Output of a DFT surrogate for real and hypothetical materials (not calculations):

| Formula | Space group | System | Theory | Remark | Result |
|---|---|---|---|---|---|
| Y2ScGa3NiGe2 | P-62m, hexagonal | - | ML-r²SCAN | - | ρ(300 K) 49 μΩ-cm |
| Ni2CrTe3 | P63/mmc, hexagonal | - | ML-r²SCAN+rVV10 | - | Drude plasma energy ħΩ_p 2.65 eV |
| CuPdCl6 | R-3 | - | ML-r²SCAN | - | shear modulus 11.7 GPa |
| single-layer SnS2/Pb(100) interface | - | - | ML-r²SCAN+rVV10 with HSE06 band edges | this method failed a lab check | n-type SBH 0.18 eV |
| Li2LaZn2Cu9Rh | R-3m, rhombohedral | - | ML-r²SCAN | - | average linear thermal expansivity at room temperature 16.4 ×10⁻⁶ K⁻¹ |
| TiPd5Al | P4/mmm | (113) surface | ML-r²SCAN | - | work function φ 4.71 eV |
| interface of Y0.5Bi0.5InO3 with LaAlO3, pseudomorphic on Ca0.5Pb0.5Zr0.5Ge0.5O3(001) | - | - | an ML model of a dielectric-dependent hybrid with spin–orbit coupling | this method failed a lab check | hole barrier from Y0.5Bi0.5InO3 into LaAlO3 0.88 eV |
| MgIn2SiO4 | Cm | - | ML-r²SCAN | - | ΔHf -2.18 eV atom⁻¹ |
| TaNbSi2N6 | Pmc21, orthorhombic | - | ML-r²SCANh | - | clamped-ion dielectric permittivity ε(∞) 6.75 |
| Ag2CdSiTe4 | I-42m, tetragonal | diffusion of interstitial Ag, ion charge: 1, path: the easiest | ML-HSE06 on a learned potential's paths | - | migration energy 0.22 eV |
| Bi8Te9 | R-3m, rhombohedral | one bismuth and one tellurium atom with their lattice sites swapped, charge: 0 | ML-r²SCAN+rVV10 | - | close anti-site pair energy 0.07 eV |
| ScRh on 3C-SiC(100) | - | - | ML-r²SCAN with HSE06 band edges | this method failed a lab check | n-type SBH 0.45 eV |
| GeSi2N4 | Pca21 | - | ML-r²SCAN | - | estimated Eg 4.31 eV |
| AlI3 | C2/m, monoclinic | - | ML-r²SCAN | - | valence-band hole effective mass 1.90 m₀ |
| a-Al2O3 with a ReNb metal gate | - | - | ML-r²SCAN | a learned potential made the glass | work of separation W_sep without relaxation 2.70 J m-2 |
| Ba2PtZn | P21/m, monoclinic | neutral Zn vacancy, Zn-rich | ML-r²SCAN | - | defect formation enthalpy ΔHf 0.60 eV |
| Al3IrO6 | R-3, rhombohedral | at 300 K | ML-r²SCAN | - | kL (no isotope scattering) 17.5 W m⁻¹ K⁻¹ |
| AgNiSbSe3 | P212121 | Ag on Ni's site, in the growth that favours it most | ML-r²SCAN with HSE06 band edges | further charges may be stable | energy of defect formation with the Fermi level at the gap centre 0.48 eV |
| Cu2Ga2Te3S | I-42m, tetragonal | - | ML-HSE | - | estimated Eg 1.25 eV |
| HfNbNi2 | Pm, monoclinic | - | ML-GGA-PBEsol | - | bulk modulus B0 185 GPa |
| CoFeO3 | R3, rhombohedral | - | ML-r²SCAN+U | - | bulk modulus B0 224 GPa |
| Rb3VBr6 | P21/c | - | ML-r²SCAN+U+rVV10 | - | electron effective mass 25.0 m₀ |
| LaZn4 on CdSe(0001) | - | - | ML-r²SCAN | - | interface energy E_int -1.06 J m-2 |
| fluorite-structured PbF2(111) with a Rh(111) overlayer | - | - | ML-r²SCAN+rVV10 with HSE06 band edges | - | n-type SBH 2.69 eV |
| AgZnBTe3 | Cm, monoclinic | antisite Zn on the Ag sublattice | ML-r²SCAN+rVV10 with HSE06 band edges | further charges may be stable | transition level ε(+/0) measured from the VBM 1.16 eV |
| Cr4Ti5GeO18 | P-1, triclinic | - | ML-r²SCAN+U+rVV10 | - | estimated Eg 2.09 eV |
| monolayer WSSe (Se side down) on ZrC(100) | - | - | ML-r²SCAN+rVV10 | - | ideal work of separation (unrelaxed) 0.48 J m-2 |
| Zr3Zn3Ga8Pd2Pt2 | C2/m | - | ML-r²SCAN | - | Drude plasma energy ħΩ_p 3.49 eV |
| C14H20CoN10O8 | P-1, triclinic | - | ML-r²SCAN+rVV10 | - | ΔHf -0.32 eV atom⁻¹ |
| non-crystalline 50.4Nb2O5-25.6TiO2-24.1CaO (mol%) | - | - | ML-r²SCAN+rVV10 | a learned potential made the glass | E_form -3.01 eV atom⁻¹ |
| (0001)-oriented In3C surface | P-3, trigonal | - | ML-r²SCAN | - | surface energy γ 0.25 J m-2 |
| FeGeSi30 | P1, triclinic | Cl interstitial | an ML model of the study of a defect (r²SCAN, against HSE06's band edges) | further charges may be stable | defect formation enthalpy at mid-gap EF under the growth conditions most favourable to the defect 2.88 eV |